Estimates, from a fitted model

compound | ML-estimated fundamental gap [eV]
Cs2KNa9Al3P7 is 1.76
Ag7.8Cu0.2SiSe6 is 1.12
InHg4As0.38Br5.62 is 2.41
monoclinic Cu0.97Fe0.03O [#15] is 1.55
Hg7IP2S8Br2 is 2.50
H12S0.03N8C8O4.97 is 3.67
Be0.25Mg0.75Te is 3.36
GdRbS7Ta2 is 1.48
Sr5Ti2MoO11 is 1.45
BBi3SeO9 is 3.06
Na8SnAs4 is 0.88
TbVGeO6 is 3.04
Pt0.85Co0.15O2 is 1.12
In0.79Ga0.21As is 0.53
monoclinic Nd2ZnPtO6 [#14] is 2.35
CuGaS0.48Te1.52 is 1.50
Ce3Ge2Sb2S10I3 is 1.82
Ba3Hf2ZrS9 is 1.80
Tl0.8In0.3Sn0.7Se2 is 1.24
Rb2SnAs2Se9 is 1.60
PrCrOS2 is 1.23
Zr0.95Hf0.05GeO4 is 5.55
Ba2.8Sr0.2CaSn2O6 is 2.74
TlSm(AsO3)2 is 3.43
monoclinic BaAgB3S6 [#9] is 2.82
hexagonal BaNaAs0.9Cl0.1 [#189] is 1.26
CsTmCdSe3 is 2.53
SmC6N8.99O0.01 [Cmcm] is 4.16
SrTi2H2O4 is 0.93
LiNbO7S2 is 3.68
TlScO2 is 2.55
GeSe0.18O0.82 is 2.01